1. YTa3O9 [Pnma], Al on Ta's site: ML-HSE06 (remark: further charges may be stable) charge-state transition level (0/-1) referenced to the VBM 0.80 eV
2. GaSb/In0.5625Al0.4375As0.125Sb0.875 heterostructure on a (110) In0.41Al0.59As substrate: ML-HSE06 with spin–orbit coupling (remark: this method failed a lab check) hole barrier from GaSb into In0.5625Al0.4375As0.125Sb0.875 0.09 eV
3. Y4P2Se [R-3m], (0001) surface: ML-r2SCAN specific surface energy 0.98 J/m²
4. hexagonal K3Bi (0001)/orthorhombic perovskite CsSrCl3 (010): ML-r²SCAN+rVV10 (remark: this method failed a lab check) work of separation 0.39 J/m²
5. LiZnBeAlO4 [I-4]: ML-r²SCAN+rVV10 modulus of rigidity (G) 74 GPa
6. CaSc9Zr2 [P4/mmm]: ML-r2SCAN estimated Eg 0.00 eV
7. Cs2As6Te [Cm]: ML-r²SCAN+rVV10 static relative permittivity 7.7
8. GeMo2O8 [P2/c]: ML-r2SCAN hole effective mass 3.4 m_0
9. hexagonal Cd (0001)/tetragonal Zr2Ni (211): ML-r²SCAN+rVV10 (remark: this method failed a lab check) work of separation 2.46 J/m²
10. monolayer PbI2 on Rh(100): ML-r²SCAN+rVV10 work per unit area to rigidly separate the interface 1.95 J/m²
11. NbIr4Fe [Cm]: ML-r2SCAN modulus of rigidity (G) 144 GPa
12. 1L-SnSe2/Ti3C2Cl2: ML-r²SCAN+rVV10 with HSE06 band edges (remark: this method failed a lab check) Schottky barrier height for electrons 0.19 eV
13. Ta2Nb7Mo7SeS21 [P21/m]: ML-HSE06 estimated Eg 0.00 eV
14. FeB4/Si (001) metal-semiconductor junction, with interfacial Y: ML-r2SCAN specific interfacial energy 0.88 J/m²
15. CuMg2InSe4 [I-42m], (102) surface plane: ML-r2SCAN specific surface energy 0.50 J/m²
16. CaMn2Bi2 [P21/m], Mg on Bi's site, in the growth that favours it most: ML-r²SCAN with HSE06 band edges (remark: further charges may be stable) formation energy with the Fermi level at midgap 1.58 eV